Surrogate-model predictions

I4/mmm MoSi2(001) on R-3m Ti5Al2C3(0001) by ML-r²SCAN+rVV10 -> work of separation per unit area 4.61 J/m2
Pnma Cr3C(011) deposited on Pnma HfSi(110) by ML-r²SCAN+rVV10 -> work of separation per unit area 4.39 J/m2